Within ML-r²SCAN with HSE06 band edges, Ge at the Zr position (GeZr) in tetragonal lead zirconate titanate 50/50 (Pb2ZrTiO6) (#99) (in the growth that favours it most) (remark: further charges may be stable) is found to have an energy of defect formation with the Fermi level at the gap centre of 0.55 eV. orthorhombic Br8 Cr1 Na5 (#65) was studied in ML-r²SCAN+U+rVV10, where its electron effective mass equals 10.9 m₀. the AlGaN2(10-10)/scandium monosilicide interface was studied in ML-DFT-r2SCAN, where its γ_int equals 0.58 J/m2. cadmium selenide (110) [F-43m] deposited on lithium peroxide (11-20) [P63/mmc] was studied in ML-r²SCAN+rVV10 with HSE06 band edges, where its valence band offset of CdSe with respect to LiO equals 1.11 eV. Within ML-DFT-r2SCAN, Na8SiO3N2 (P1) is found to have an estimated E_gap of 1.17 eV. crystalline Sc3TiN4/amorphous alumina was studied in ML-DFT-r2SCAN (remark: a learned potential made the glass; this method failed a lab check), where its effective work function of the metal on the dielectric equals 3.43 eV. Within ML-r²SCAN+rVV10, AgScSe2(10-10) [P-3m1] on a Ba2ZnN2(001) [I4/mmm] substrate (remark: this method failed a lab check) is found to have a work per unit area to separate the interface into two free surfaces of 0.68 J/m2. Within ML-DFT-r2SCAN, VRh on H-terminated diamond(001) is found to have a γ_int of 2.42 J/m2.